Estimates, from a fitted model

Columns: ML-estimated longitudinal acoustic velocity [km s⁻¹]; ML-estimated thermal conductivity [W/m·K]; ML-estimated melting temperature T_m [kelvins]; ML-estimated modulus of rigidity [GPa]
LuNi0.9Co0.1Sb: 4.46 2.99 1704 62
V0.1Al0.9: 7.0 19.3 1139 46.6
SrGeN2: 5.7 6.8 1807 50.0
Sb5AsS5: 3.33 0.81 813 17.9
Cd3SbN: 3.74 1.95 940 27.9
YSnTe: 4.08 15.4 1644 34.5
CuSi: 6.0 46.2 940 60
Ca3GeRh0.05N0.95: 5.9 4.41 1614 40.0